ML estimates for known or invented materials (not calculations)

## Sr3Lu2Cu5O5 (#99), (100) surface plane
ML-r2SCAN+rVV10 results
E_surf: 1.2 J m⁻²

## Ti2In5 on BP(001)
ML-r2SCAN results
interface energy E_int: 1.1 J m⁻²